Neural-network predictions for known or invented materials (not first-principles results).

Fm-3m Co2MnAl(100) on Cmcm NaAlF4(010) / ML-r2SCAN+rVV10 with HSE06 band edges (remark: this method failed a lab check) / electron Schottky barrier 2.19 eV
Fm-3m Cu(111) on Pnma SrCaGe(001) / ML-r2SCAN+rVV10 with HSE06 band edges (remark: this method failed a lab check) / electron Schottky barrier 0.54 eV
Ag3Sn (100) deposited on LaYO3 (100) / ML-r2SCAN+rVV10 with HSE06 band edges (remark: this method failed a lab check) / electron Schottky barrier 3.19 eV
Nb (110) deposited on InGaSb2 (100) [zincblende (110)] / ML-r2SCAN+rVV10 with HSE06 band edges (remark: this method failed a lab check) / electron Schottky barrier -0.15 eV
R3m NiS(11-20) on Pmc21 AlGaN2(100) [wurtzite (11-20)] / ML-r2SCAN+rVV10 with HSE06 band edges (remark: this method failed a lab check) / electron Schottky barrier 2.14 eV
TaO2 (100) deposited on hexagonal MoTe2 (0001) / ML-r2SCAN+rVV10 with HSE06 band edges (remark: this method failed a lab check) / electron Schottky barrier 0.47 eV
NbB (111) deposited on CuBr (110) / ML-r2SCAN+rVV10 with HSE06 band edges (remark: this method failed a lab check) / electron Schottky barrier 1.01 eV
Sn (110) deposited on Zn2SiO4 (11-20) / ML-r2SCAN+rVV10 with HSE06 band edges (remark: this method failed a lab check) / electron Schottky barrier 1.57 eV
VNi3 (101) deposited on K2PdCl6 (111) / ML-r2SCAN+rVV10 with HSE06 band edges (remark: this method failed a lab check) / electron Schottky barrier 0.12 eV
Gd2BiO2 (001) deposited on AlGaAs2 (001) [zincblende (100)] / ML-r2SCAN+rVV10 with HSE06 band edges (remark: this method failed a lab check; 4f levels left out) / electron Schottky barrier 0.88 eV
Pt (111) deposited on NaCl (100) / ML-r2SCAN+rVV10 with HSE06 band edges (remark: this method failed a lab check) / electron Schottky barrier 3.41 eV
Fm-3m ErSb(100) on P4/nmm LaSF(001) / ML-r2SCAN+rVV10 with HSE06 band edges (remark: this method failed a lab check; 4f levels left out) / electron Schottky barrier -0.06 eV
ScGe (010) deposited on SnO2 (110) / ML-r2SCAN+rVV10 with HSE06 band edges (remark: this method failed a lab check) / electron Schottky barrier -0.49 eV
PtSi (100) deposited on Al6Ge5 (11-20) / ML-r2SCAN+rVV10 with HSE06 band edges (remark: this method failed a lab check) / electron Schottky barrier 0.70 eV
TaC (100) deposited on Hf3SiO8 (001) [I-42m] / ML-r2SCAN+rVV10 with HSE06 band edges (remark: this method failed a lab check) / electron Schottky barrier 1.76 eV
P63/mmc Cd(0001) on I-42d CuGaS2(110) / ML-r2SCAN+rVV10 with HSE06 band edges (remark: this method failed a lab check) / electron Schottky barrier 1.14 eV
In (101) deposited on SiS2 (010), coincidence cell 3 / ML-r2SCAN+rVV10 with HSE06 band edges (remark: this method failed a lab check) / electron Schottky barrier 0.81 eV
MnPd (001) deposited on cubic ZrO2 (111) / ML-r2SCAN+rVV10 with HSE06 band edges (remark: this method failed a lab check) / electron Schottky barrier 0.95 eV
Sr2Ru3O10 (100) deposited on Cu2MgSiSe4 (010) / ML-r2SCAN+rVV10 with HSE06 band edges (remark: this method failed a lab check) / electron Schottky barrier 1.24 eV
Pt (100) deposited on hexagonal BN (0001) / ML-r2SCAN+rVV10 with HSE06 band edges (remark: this method failed a lab check) / electron Schottky barrier 3.68 eV
Cmcm BaPd(010) on F-43m InAs(100) / ML-r2SCAN+rVV10 with HSE06 band edges (remark: this method failed a lab check) / electron Schottky barrier -0.38 eV
VNi3 (001) deposited on InF3 (01-12), coincidence cell 2 / ML-r2SCAN+rVV10 with HSE06 band edges (remark: this method failed a lab check) / electron Schottky barrier 0.47 eV
P63/mmc TaS2(0001) on R-3m YOF(0001) / ML-r2SCAN+rVV10 with HSE06 band edges (remark: this method failed a lab check) / electron Schottky barrier 5.12 eV
Pt (111) deposited on BaZrO3 (100), coincidence cell 2 / ML-r2SCAN+rVV10 with HSE06 band edges (remark: this method failed a lab check) / electron Schottky barrier 2.33 eV
P-62m TaN(10-11) on R-3c Ba3W2O9(01-12) / ML-r2SCAN+rVV10 with HSE06 band edges (remark: this method failed a lab check) / electron Schottky barrier 0.85 eV
PdTe2 (0001) deposited on MgSe (110) [F-43m] / ML-r2SCAN+rVV10 with HSE06 band edges (remark: this method failed a lab check) / electron Schottky barrier 1.95 eV
Cmcm SrSn(010) on I41/amd TbPO4(110) / ML-r2SCAN+rVV10 with HSE06 band edges (remark: this method failed a lab check; 4f levels left out) / electron Schottky barrier 1.63 eV
Pt (111) deposited on GdScO3 (110) / ML-r2SCAN+rVV10 with HSE06 band edges (remark: this method failed a lab check; 4f levels left out) / electron Schottky barrier 3.77 eV
YIr2 (111) deposited on BaMg2As2 (0001) / ML-r2SCAN+rVV10 with HSE06 band edges (remark: this method failed a lab check) / electron Schottky barrier 0.43 eV
LaMg2 (111) deposited on SrSi6N8 (100) / ML-r2SCAN+rVV10 with HSE06 band edges (remark: this method failed a lab check) / electron Schottky barrier 1.48 eV
Ti3B4 (001) deposited on Ba2TiO4 (10-1) / ML-r2SCAN+rVV10 with HSE06 band edges (remark: this method failed a lab check) / electron Schottky barrier 1.17 eV
Pt (111) deposited on InGaSb2 (100) [zincblende (110)] / ML-r2SCAN+rVV10 with HSE06 band edges (remark: this method failed a lab check) / electron Schottky barrier -0.15 eV